ML estimates for possibly hypothetical materials (not calculations).

Calculations on the neutral La vacancy (V_La) in La₄Ga₂Ag₅ [P2/m, no. 10] (La-rich) with ML-r²SCAN yield a variation of the total magnetic moment of 0.0 Bohr magnetons.
With ML-r²SCAN, we obtain for a neutral Ti vacancy in TiNiGe [F-43m] (Ti-rich) a variation of the total magnetic moment of 2.1 Bohr magnetons.
Calculations on the neutral N vacancy (V_N) in Sc₃CN₂ [Immm, no. 71] (N-rich) with ML-r²SCAN yield a variation of the total magnetic moment of 0.0 Bohr magnetons.
Calculations on the neutral O vacancy (V_O) in Ca₂TiO₄ [P2₁/c, no. 14] (O-rich) with ML-r²SCAN yield a variation of the total magnetic moment of 0.0 Bohr magnetons.
With ML-r²SCAN, we obtain for the neutral O vacancy (V_O) in Fe₆AlO₈ [Fm3̄m, no. 225] (O-rich) a variation of the total magnetic moment of 0.0 Bohr magnetons.
With ML-r²SCAN, we obtain for the neutral C vacancy (V_C) in Sc₂TaWC₄ [P2/m, no. 10] (C-rich) a variation of the total magnetic moment of 0.0 Bohr magnetons.
Calculations on the neutral Mo vacancy (V_Mo) in MoMn [Pmma, no. 51] (Mo-rich) with ML-r²SCAN yield a variation of the total magnetic moment of 1.4 Bohr magnetons.
With ML-r²SCAN, we obtain for the neutral In vacancy (V_In) in SrScIn [Pnma, no. 62] (In-rich) a variation of the total magnetic moment of 0.1 Bohr magnetons.
Calculations on the neutral Mo vacancy (V_Mo) in YRuMo [Pnma, no. 62] (Mo-rich) with ML-r²SCAN yield a variation of the total magnetic moment of 0.0 Bohr magnetons.
Calculations on the neutral Sn vacancy (V_Sn) in SrPtSn [Pnma, no. 62] (Sn-rich) with ML-r²SCAN yield a variation of the total magnetic moment of 0.0 Bohr magnetons.
With ML-r2SCAN+rVV10, we obtain for the neutral Se vacancy (V_Se) in GeSe₂ [P4₂/nmc, no. 137] (Se-rich) a variation of the total magnetic moment of 0.0 Bohr magnetons.
With ML-r²SCAN, we obtain for the neutral Ge vacancy (V_Ge) in Mn₁₁CoGe₄ [Pmm2, no. 25] (Ge-rich) a variation of the total magnetic moment of 0.8 Bohr magnetons.
With ML-r²SCAN, we obtain for a neutral Pb vacancy in Pb3WO6 [C2/c] (Pb-rich) a variation of the total magnetic moment of 0.0 Bohr magnetons.
Calculations on the neutral Ga vacancy (V_Ga) in ordered Ga₀.₇₅In₀.₂₅P [I4̄2m, no. 121] (Ga-rich) with ML-r²SCAN yield a variation of the total magnetic moment of 1.8 Bohr magnetons.
Calculations on the neutral Ge vacancy (V_Ge) in BaGe₄O₉ [P6̄c2, no. 188] (Ge-rich) with ML-r²SCAN yield a variation of the total magnetic moment of 0.0 Bohr magnetons.
With ML-r²SCAN, we obtain for the neutral Au vacancy (V_Au) in Heusler Au₂MnAl (Au-rich) a variation of the total magnetic moment of 0.0 Bohr magnetons.